Output of a DFT surrogate for real and hypothetical materials

formula; symmetry; theory; hydrostatic bulk modulus [GPa]
GeS2; C2/m; ML-r²SCAN+rVV10; 15
Ru-Ta-W compound RuTa4W; #12; ML-r²SCAN; 249
Ti2SbB6; #113; ML-r²SCAN; 156
MgAlO(BO3); #37; ML-r²SCAN; 125
Sr2TeRhN2; #42; ML-r²SCAN; 52
scandium bismuth nitride (Sc2BiN); #166; ML-r²SCAN; 104
lanthanum nickel cobalt silicide (La2Ni3CoSi4); #115; ML-r²SCAN; 124
barium rhodium antimonide (Ba6RhSb2); #189; ML-r²SCAN+rVV10; 26